## CsRb2Na3Cd3Se6 (space group I-4m2)
ML-r²SCAN+rVV10 results
me*: 0.221 m_e

## RbPrZnSe3 (space group Cmcm)
ML-DFT-r2SCAN results
me*: 0.56 m_e